ML estimates for materials that may not exist:

We ran ML-r²SCAN on AlInCu6Ag2Sn3 [F-43m, No. 216] and found that its shear modulus is 26 GPa.
We ran ML-r²SCAN on rubidium ferrite [R-3m, No. 166] and found that its r2SCAN-BTE orientationally averaged lattice thermal conductivity at room temperature in the isotopically pure limit is 6 W/(m K).
We ran ML-r2SCAN+rVV10 on the (001) face of Li3Tl5Se2Br4 [I4/mcm, No. 140] (from the bulk band edges) and found that its ionization potential is 4.8 eV.
When the (112) face of erbium orthovanadate [Cmcm, No. 63] is calculated with ML-r2SCAN+U (remark: 4f levels left out), the ionization potential is 7.4 eV.
When ordered CsSe0.5S0.5 [P31m, No. 157] is calculated with ML-r2SCAN+rVV10, the average linear thermal expansivity at room temperature is 29 ppm/°C.
When the (0001) surface of CaThAlBN4 [R3] (from the bulk band edges) is calculated with ML-r²SCAN, the ionization potential is 3.5 eV.
When amorphous Y0.65Al0.2La0.15O1.5 is calculated with ML-r²SCAN (remark: a learned potential made the glass), the static dielectric constant ε_0 is 18.
We ran ML-r²SCAN on Sc5SnGa4 [P4/mmm, No. 123] and found that its bare plasma frequency ω_pl is 3.5 eV.